ML estimates for materials that may not exist (not simulated directly).

Calculations on a WSi2(001)/V(110) junction with ML-r²SCAN+rVV10 (remark: this method failed a lab check) yield a work of separation W_sep of 5.12 J/m^2.
With ML-r²SCAN+rVV10, we obtain for P63mc InN(0001)A on Ima2 Sr2In2O5(100) (remark: this method failed a lab check) a work of separation W_sep of 2.92 J/m^2.
Calculations on Pmmn Cu3Al(100) on P63/mmc Na3As(0001) with ML-r²SCAN+rVV10 (remark: this method failed a lab check) yield a work of separation W_sep of 0.78 J/m^2.
With ML-r²SCAN+rVV10, we obtain for a XeF2(110)/BaZnOS(010) junction (remark: this method failed a lab check) a work of separation W_sep of 0.52 J/m^2.
Calculations on a BiInO3(100)/TiO2(110) [P42/mnm] junction with ML-r²SCAN+rVV10 (remark: this method failed a lab check) yield a work of separation W_sep of 1.30 J/m^2.
Calculations on a ZnGeN2(010)/CdAs2(110) junction with ML-r²SCAN+rVV10 (remark: this method failed a lab check) yield a work of separation W_sep of 1.03 J/m^2.
Calculations on Fm-3m KF(100) on Pnnm CaCl2(110) with ML-r²SCAN+rVV10 (remark: this method failed a lab check) yield a work of separation W_sep of 0.18 J/m^2.
With ML-r²SCAN+rVV10, we obtain for an InGaZnO4(11-20)/GdNbO4(010) junction (remark: this method failed a lab check) a work of separation W_sep of 1.06 J/m^2.
Calculations on a TeO2(101)/Cu(110) junction with ML-r²SCAN+rVV10 (remark: this method failed a lab check) yield a work of separation W_sep of 1.26 J/m^2.
Calculations on an AgBr(100)/PdCoO2(01-12) junction with ML-r²SCAN+rVV10 (remark: this method failed a lab check) yield a work of separation W_sep of 0.87 J/m^2.
With ML-r²SCAN+rVV10, we obtain for a MoP(10-11)/Cr2AlC(0001) junction (remark: this method failed a lab check) a work of separation W_sep of 4.89 J/m^2.
With ML-r²SCAN+rVV10, we obtain for a ZnSe(110)/Sr3P4(010) junction (remark: this method failed a lab check) a work of separation W_sep of 0.72 J/m^2.
With ML-r²SCAN+rVV10, we obtain for a RuSb2(010)/Pd16S7(110) junction (remark: this method failed a lab check) a work of separation W_sep of 2.12 J/m^2.
Calculations on a Cu3Ge(001)/Ni(100) junction with ML-r²SCAN+rVV10 (remark: this method failed a lab check) yield a work of separation W_sep of 3.72 J/m^2.
Calculations on a Li2Te(110)/KMnF3(110) junction with ML-r²SCAN+rVV10 (remark: this method failed a lab check) yield a work of separation W_sep of 0.87 J/m^2.
With ML-r²SCAN+rVV10, we obtain for a Nb6C5(11-1)/RbO(001) junction, fit 2 (remark: this method failed a lab check) a work of separation W_sep of 0.41 J/m^2.
Calculations on Fd-3m Ge(110) on I4/mmm Sr4As2O(001) with ML-r²SCAN+rVV10 (remark: this method failed a lab check) yield a work of separation W_sep of 0.86 J/m^2.
With ML-r²SCAN+rVV10, we obtain for P6/mmm VB2(10-11) on Pna21 MgGeN2(010) (remark: this method failed a lab check) a work of separation W_sep of 1.91 J/m^2.
Calculations on a hexagonal CdSe(10-10)/MoSe2(0001) junction with ML-r²SCAN+rVV10 (remark: this method failed a lab check) yield a work of separation W_sep of 0.26 J/m^2.
With ML-r²SCAN+rVV10, we obtain for Pnma Cd2GeAs4(100) on R3m InGaZnO4(11-20) (remark: this method failed a lab check) a work of separation W_sep of 0.82 J/m^2.
Calculations on a β-MoTe2(001)/LaZn(111) junction with ML-r²SCAN+rVV10 (remark: this method failed a lab check) yield a work of separation W_sep of 1.50 J/m^2.
Calculations on a SrMg2Bi2(10-11)/Ag2O3(110) junction with ML-r²SCAN+rVV10 (remark: this method failed a lab check) yield a work of separation W_sep of 4.14 J/m^2.
With ML-r²SCAN+rVV10, we obtain for a TaO2(100)/TiC(100) junction (remark: this method failed a lab check) a work of separation W_sep of 1.81 J/m^2.
Calculations on a tetragonal YSi2(103)/Hf3Ge(100) junction with ML-r²SCAN+rVV10 (remark: this method failed a lab check) yield a work of separation W_sep of 3.09 J/m^2.
Calculations on a SrRuO3(010)/GaP(110) junction with ML-r²SCAN+rVV10 (remark: this method failed a lab check) yield a work of separation W_sep of 1.66 J/m^2.
With ML-r²SCAN+rVV10, we obtain for a GaAsO4(01-12)/LaRh(010) junction (remark: this method failed a lab check) a work of separation W_sep of 2.43 J/m^2.
With ML-r²SCAN+rVV10, we obtain for a CuAlTe2(001)/InAs(110) junction (remark: this method failed a lab check) a work of separation W_sep of 0.71 J/m^2.
Calculations on Pmn21 Cu3PSe4(010) on P-3m1 Nd2O3(01-11) with ML-r²SCAN+rVV10 (remark: this method failed a lab check) yield a work of separation W_sep of 0.66 J/m^2.
With ML-r²SCAN+rVV10, we obtain for P4/nmm PaAs2(001) on R-3m PdCoO2(0001), fit 4 (remark: this method failed a lab check) a work of separation W_sep of 4.21 J/m^2.
Calculations on Im-3m Na(110) on Cmcm TaB(111) with ML-r²SCAN+rVV10 (remark: this method failed a lab check) yield a work of separation W_sep of 1.34 J/m^2.
Calculations on P63/mmc Li3P(10-10) on Fm-3m PbS(100) with ML-r²SCAN+rVV10 (remark: this method failed a lab check) yield a work of separation W_sep of 0.68 J/m^2.
With ML-r²SCAN+rVV10, we obtain for Fm-3m ScS(100) on Fm-3m CaSe(100), fit 2 (remark: this method failed a lab check) a work of separation W_sep of 0.51 J/m^2.